| Formula | Space group | System | Method | Remark | Result |
|---|---|---|---|---|---|
| intermetallic Ti2Ir3Cu(110) | P4/mmm | - | ML-DFT (r2SCAN) | - | γ_surf 2.30 J m⁻² |
| P63/m Sr3GaN3(0001) on Fm-3m CeO2(111) | - | - | ML-r2SCAN+rVV10 with HSE06 band edges | - | valence-band offset (Sr3GaN3 minus CeO2) 1.81 eV |
| amorphous Zr53Si47 oxynitride with 6% N | - | - | ML-r2SCAN+rVV10 | a learned potential made the glass | material density 3.98 g/cm³ |
| magnesium tantalum hydride (MgTa3H3) | Pm-3m | - | ML-DFT (r2SCAN) | - | modulus of rigidity 63 GPa |
| intermetallic Sc3Ir4Al(110) | P4/mmm | - | ML-RPBE | - | energy of oxygen adsorption with the revised Perdew–Burke–Ernzerhof (RPBE) functional -1.38 eV |
| C3N3Cl3 | C2/c | (111) surface | ML-r2SCAN+D4 | - | γ_surf 0.11 J m⁻² |
| CaIrIn2 | Pnma | - | ML-DFT (r2SCAN) | - | modulus of rigidity 37.0 GPa |
| I41/amd Mo2N(101) on Cmc21 Ag5SbS4(010) | - | - | ML-r2SCAN+rVV10 with HSE06 band edges | this method failed a lab check | electron Schottky barrier 0.74 eV |